Rough figures, taken from calculations and perturbed at random

Task: estimate the approximate HSE06 result for B on N's site next to N on B's site in bulk hexagonal BN.
Answer: 0/-2 thermodynamic level (from VBM) 3.06 eV

Task: estimate the approximate HSE06 result for Ag at a Zn site next to F at an O site in wurtzite ZnO (P63mc).
Answer: energy released by the reaction Ag_Zn(-1) + F_O(+1) → Ag_Zn–F_O(0) 1.29 eV

Q: What does approximate r2SCAN give for Zn_int(0) in Cu2O (Pn-3m) (cuprite)?
A: The migration barrier (in all three dimensions) is 0.73 eV.

Q: What does approximate HSE06 give for a hydrogen interstitial beside lanthanum replacing a zirconium atom in monoclinic ZrO2 (P21/c) (remark: the host may rearrange around La_Zr–H_i(+2))?
A: The ε(+2/+1) above the valence band maximum is -0.15 eV.